ML-r2SCAN+rVV10 shifted to the HSE06 gap gives ordered Ca3MgTe3.2Se0.8 [No. 194] an absorption coefficient at 589 nm from direct transitions of 0 per μm. ML-r2SCAN+rVV10 shifted to the HSE06 gap gives K2ZrBr4F2 [No. 12] an absorption coefficient at 589 nm from direct transitions of 0 per μm. ML-r2SCAN+rVV10 shifted to the HSE06 gap gives C16H12BrMnN2O3Se [No. 2] an absorption coefficient at 589 nm from direct transitions of 0 per μm. ML-r2SCAN+rVV10 shifted to the HSE06 gap predicts that Ca(NH3)2Cl2 [No. 12] has an absorption coefficient at 589 nm from direct transitions of 0 per μm. ML-r2SCAN+U shifted to the HSE06 gap gives MgMn28Cd2CoO32 [P4/mmm] an absorption coefficient at 589 nm from direct transitions of 0 per μm. ML-r2SCAN+rVV10 shifted to the HSE06 gap predicts that TlTeXeIBr2 [No. 87] has an absorption coefficient at 589 nm from direct transitions of 0 per μm. ML-r2SCAN shifted to the HSE06 gap gives Cd3In5GeF15 [Fm-3m] an absorption coefficient at 589 nm from direct transitions of 0 per μm. ML-r2SCAN+rVV10 shifted to the HSE06 gap predicts that FrScI4 [C2/c] has an absorption coefficient at 589 nm from direct transitions of 0 per μm.